Properties predicted by machine learning for known or invented materials (not simulated directly):

When Ge₀.₃₅As₀.₁₁Te₀.₄₄Se₀.₁ glass is calculated with ML-DFT (r2SCAN) (remark: a learned potential made the glass), the zero-frequency dielectric constant is 22.2.
We ran ML-HSE06 with spin–orbit coupling on the junction between In₀.₁₈₇₅Ga₀.₈₁₂₅As₀.₂₅Sb₀.₇₅ and AlAsSb (Sb fraction 0.8125), (001) orientation, at the in-plane lattice constant of InAs (remark: this method failed a lab check) and found that its valence-band offset (In₀.₁₈₇₅Ga₀.₈₁₂₅As₀.₂₅Sb₀.₇₅ minus AlAs₀.₁₈₇₅Sb₀.₈₁₂₅) is 0.45 eV.
We ran ML-DFT (r2SCAN) on Ba₂MnMg₂As₂O₂ (105) (I4/mmm) and found that its E_vac − E_VBM is 2.80 eV.
We ran ML-DFT (r2SCAN) on GaBi (Fm-3m) and found that its unscreened plasma frequency ω_p from the r²SCAN functional is 9.20 eV.
When TiNi₂Cd₃ (Fd3̄m) is calculated with ML-DFT (r2SCAN), the E_form is -0.14 eV/atom.
We ran ML-DFT (r2SCAN) on BaMoO₄ (112̄0) (P6₃mc) and found that its E_vac − E_VBM is 7.17 eV.
We ran ML-DFT (r2SCAN) on Pb₄C(SeO₄)₂(OH)₆ (P1̄) (remark: without LO-TO splitting) and found that its maximum zone-center phonon frequency (no LO-TO splitting) is 3617 1/cm.
We ran ML-DFT (r2SCAN) on In₂PdSn (Pmmn) and found that its estimated bandgap energy is 0.00 eV.
When Pd₅In₃/CdZnTe₂ (001) is calculated with ML-DFT (r2SCAN), the interface energy E_int is 0.75 J/m².
We ran ML-DFT (r2SCAN) on RuZn₃/AlN (0001) and found that its interface energy E_int is 1.77 J/m².
We ran ML-DFT (r2SCAN) on amorphous Co57Fe14Ta23Nb6 (remark: a learned potential made the glass) and found that its per-atom formation energy is 0.05 eV/atom.
When NiY2O4 (Pnma) is calculated with ML-DFT (r2SCAN) (remark: without LO-TO splitting), the maximum zone-center phonon frequency (no LO-TO splitting) is 685 1/cm.
We ran ML-DFT (r2SCAN) on PdSbSe (P213) and found that its K_0 is 93 GPa.
When Co₃Pd₄ (I4/mmm) is calculated with ML-DFT (r2SCAN), the resistivity ρ at 300 K is 3.84 uOhm cm.
We ran ML-DFT (r2SCAN) on Al₅Ga₂Si₃Ni₂W₃ (Cmcm) (remark: without LO-TO splitting) and found that its maximum zone-center phonon frequency (no LO-TO splitting) is 433 1/cm.
We ran ML-DFT (r2SCAN) on K3AlS3 (C2/m) and found that its hole effective mass m_h* is 5.6 m_e.
When Fm3̄m Rh (110) deposited on I4/mmm La₂BiO₂ (101) is calculated with ML-r2SCAN+rVV10 (remark: this method failed a lab check), the work of separation per unit area is 2.33 J/m².
We ran ML-DFT (r2SCAN) on CoC₄ (Fmmm) (remark: without LO-TO splitting) and found that its maximum zone-center phonon frequency (no LO-TO splitting) is 1508 1/cm.
We ran ML-DFT (r2SCAN) on NbZr/amorphous ZrO₂ (remark: a learned potential made the glass) and found that its unrelaxed W_ad is 3.92 J/m².
When LiNi₃In₄ (011) (Pm) is calculated with ML-DFT (r2SCAN), the O adsorption energy (r2SCAN) is -0.27 eV.
When Ba₃ZrTa₄O₁₅ (Pccn) is calculated with ML-DFT (r2SCAN), the hole effective mass m_h* is 3.6 m_e.
When Sc₂Si₂O₇ (P1̄) is calculated with ML-DFT (r2SCAN), the optical permittivity ε_opt is 3.52.
We ran ML-DFT (r2SCAN) on the (110) surface of V3In2C (P4132) and found that its C adsorption energy (r2SCAN) is 1.35 eV.
When P-3m1 PtSe2(0001) on C2/m Ga2O3(100) is calculated with ML-r2SCAN+rVV10 with HSE06 band edges (remark: this method failed a lab check), the electron barrier height is 1.12 eV.